Machine-learning estimates, not calculations

ML-estimated r²SCAN+rVV10 gives C2/m NbSb2 (20-1)/Fd-3m MgSc2S4 (100) (remark: this method failed a lab check: work of separation) a work of separation of 0.65 J/m².
ML-estimated r²SCAN+rVV10 gives P4/mmm NbIr(101) on Pnma BaBr2(001) (remark: this method failed a lab check: work of separation) a work of separation of 0.82 J/m².